Please note that all values here are machine-learned estimates of the indicated method's results, not actual calculations or measurements. Some random noise has been added.

If surrogate r2SCAN+rVV10 is used for the CuAu(101)/TaSi2(11-21) (C40 structure) stack with P at a coverage of 0.61 ML between the layers (remark: this method has passed no lab check, and failed one on pairs that react), the resulting relaxed interfacial work of separation is about 1.1 J/m².
Property: interfacial segregation energy; system: the amorphous Dy0.9Si0.1O1.55/SiGe(001) heterointerface hosting the S-on-Si substitution (remark: an idealized interface; a learned potential made the glass); surrogate r2SCAN value: -1.3 eV.
Note that the surrogate HSE06 defect-defect binding energy for a single As atom replacing Si and one vanadium atom in place of a host Ge atom on neighbouring sites in SiGe, ordered as zinc blende (the real alloy is random) (remark: all defects neutral) is 1.16 eV.
Note that the surrogate HSE06 binding energy for Mn substituting for W adjacent to the Al interstitial in WSe2 (P63/mmc) (remark: all defects neutral) is 1.7 eV.
The surrogate HSE06 functional places the neutral complex binding energy for a pair of adjacent defects in SiGe (F-43m) comprising F occupying one Ge site and one Ta atom in place of a host Si atom at 2.74 eV.
In the case of the F_i defect as a nearest neighbour of substitutional Fe on the Ga site in β-Ga2O3, the neutral-state binding energy from surrogate HSE06 is 1.3 eV.
This section concerns the Ni interstitial located at the Si(001)/amorphous Sc0.6La0.4O1.5 boundary (remark: an idealized interface; a learned potential made the glass), whose interfacial dopant segregation energy in surrogate r2SCAN is 0.0 eV.
The binding energy (drop in energy from two distant neutral defects to one neutral pair) obtained with surrogate HSE06 for the 1NN complex of a single Ag atom replacing Si with one O atom in place of a host Si atom in SiGe, ordered as zinc blende (the real alloy is random) is 1.5 eV.
